Surrogate-model predictions

orthorhombic HfO2 [Pca2_1, no. 29], complex formed by interstitial Cr and substitutional Lu on the Hf site by surrogate HSE06 (remark: shallow levels aren't counted) -> ε(0/1-) − E_v 4.03 eV
monoclinic HfZrO4 [Pc, no. 7], complex formed by interstitial Co and substitutional Si on the Zr site, ordered mixed crystal by ML-predicted HSE06 (remark: shallow levels aren't counted) -> ε(3+/2+) − E_v 1.72 eV
anatase TiO2 [I41/amd], La on Ti's site next to interstitial H by surrogate HSE06 (remark: shallow levels aren't counted) -> ε(1+/0) − E_v 0.96 eV
monoclinic ZrO2 [P2_1/c, no. 14], complex formed by an O self-interstitial and interstitial Fe by surrogate HSE06 (remark: shallow levels aren't counted) -> ε(0/1-) − E_v 2.95 eV
GaN, complex formed by interstitial Co and a vacancy on the N sublattice by ML-HSE06 (remark: shallow levels aren't counted) -> ε(1+/0) − E_v 2.63 eV
alpha-quartz SiO2, complex formed by substitutional Li on the Si site and substitutional Ge on the Si site by estimated HSE06 (remark: shallow levels aren't counted) -> ε(2-/3-) − E_v 4.22 eV
Si, complex formed by Au at a substitutional site and Au at a substitutional site by ML-HSE06 (remark: shallow levels aren't counted) -> ε(0/1-) − E_v 0.67 eV
4H-SiC [P6_3mc, no. 186], complex formed by interstitial N and substitutional B on the C site by ML-predicted HSE06 (remark: shallow levels aren't counted) -> ε(1-/2-) − E_v 2.86 eV